Estimates, from a fitted model

# ML-estimated coefficient of linear thermal expansion [10⁻⁶/K]; ML-estimated thermal conductivity [W/(m K)]; ML-estimated shear modulus [GPa]; ML-estimated formation enthalpy [eV per atom]; ML-estimated hardness [GPa]
Cd<sub>0.9</sub>Mg<sub>0.1</sub> is 30.4 53 16.8 -0.03 1.05
RbY(MoO<sub>4</sub>)<sub>2</sub> (C2/c) is 13.2 2.76 25.9 -2.54 3.70
CdBr is 38.0 1.11 9.0 -0.80 0.413
InZrF6 is 17.1 2.22 12.2 -3.38 2.79
Bi<sub>2</sub>IrMgO<sub>6</sub> is 10.5 2.40 49.5 -1.50 7.3
Dy4Sn2Os3S16 is 10.1 1.66 33.0 -1.16 3.79
Eu<sub>13</sub>NbSb<sub>6</sub>O<sub>7</sub> is 16.4 1.32 33.3 -2.22 3.70
VSi1.4Ga0.6 is 10.3 11.5 109 -0.38 8.1
Na<sub>3</sub>As<sub>3</sub>H<sub>4</sub>O<sub>11</sub> is 21.0 1.83 19.9 -1.55 2.07
Ga2AgAsSe2 is 6.3 1.28 25.0 -0.48 2.89
Pt<sub>0.8</sub>Rh<sub>0.2</sub> (Fm-3m) is 9.0 55 74 0.02 0.78
Mn<sub>2</sub>O is 15.6 9.9 63 -1.16 7.1
KV2O4 is 15.7 2.84 44.5 -2.51 7.4
Ni<sub>6</sub>AlSiC<sub>4</sub> (P6<sub>3</sub>/mmc) is 11.4 15.7 71 -0.11 7.8
Cs<sub>2</sub>Pb(HO)<sub>6</sub> is 22.9 1.01 12.2 -1.24 1.16
NaSrGaH<sub>2</sub>Cl<sub>6</sub>O (P2<sub>1</sub>/c) is 25.9 0.71 9.6 -1.81 1.15